Machine-learning estimates, not calculations

monoclinic HfO2, niobium atom occupying a hafnium site beside lithium in place of one hafnium atom by estimated HSE06 (remark: shallow levels aren't counted) => -2/-3 thermodynamic level (from VBM) 4.53 eV
quartz (SiO2) (space group P3221), interstitial fluorine beside strontium on the silicon site by ML-HSE06 (remark: shallow levels aren't counted) => +1/0 thermodynamic level (from VBM) 1.72 eV